Crystal	Space group	System	Method	Result
K3Ni2SbO6	P6322	at 300 K	ML-r2SCAN+U	isotopically pure lattice thermal conductivity 7 W/(m K)
Cd2Hg2TeS3	C2/m	-	ML-r²SCAN	mean lattice thermal conductivity with one isotope of each element at 300 K by the Boltzmann equation in r2SCAN 0.7 W/(m K)
Ca4La2Tm2Ag2S11	P63mc	at 300 K	ML-r2SCAN+rVV10	isotopically pure lattice thermal conductivity 1.1 W/(m K)
CuMg2InS4	I-42m	-	ML-r2SCAN+rVV10	mean lattice thermal conductivity with one isotope of each element at 300 K by the Boltzmann equation in r2SCAN 8 W/(m K)
Ba2PtAs2	Cmc21	temperature: 300	ML-r2SCAN+rVV10	mean lattice thermal conductivity with one isotope of each element at 300 K by the Boltzmann equation in r2SCAN 2.0 W/(m K)
LaAgTe2	P21/c	at 300 K	ML-r2SCAN+rVV10	isotopically pure lattice thermal conductivity 0.9 W/(m K)
alamosite (PbSiO3)	-	-	ML-r²SCAN	mean lattice thermal conductivity with one isotope of each element at 300 K by the Boltzmann equation in r2SCAN 1.5 W/(m K)
Sr6ZrTe9Se	P-1	at 300 K	ML-r2SCAN+rVV10	isotopically pure lattice thermal conductivity 0.9 W/(m K)
C16H14INO	P21	-	ML-r²SCAN	mean lattice thermal conductivity with one isotope of each element at 300 K by the Boltzmann equation in r2SCAN 1.2 W/(m K)
Ag(IO3)2·2H2O	P21/c	at 300 K	ML-r2SCAN+rVV10	isotopically pure lattice thermal conductivity 1.7 W/(m K)
La2GaSbO7	Imma	at 300 K	ML-r²SCAN	isotopically pure lattice thermal conductivity 3 W/(m K)
Fe2UO6	P42/mnm	-	ML-r²SCAN	mean lattice thermal conductivity with one isotope of each element at 300 K by the Boltzmann equation in r2SCAN 7 W/(m K)